Neural-network predictions for known or invented materials (not simulated directly).

Task: estimate the ML-r2SCAN+rVV10 result for Cs2Sb (space group Pnma).
Answer: hole mass 1.67 m_e

Q: What does ML-HSE06 with spin–orbit coupling give for the junction between InxGa1−xAs (x = 0.9375) and In0.5Al0.5As0.6875P0.3125, (110) orientation, at the in-plane lattice constant of InAs (remark: this method failed a lab check)?
A: The hole barrier from the first layer into the second is 0.18 eV.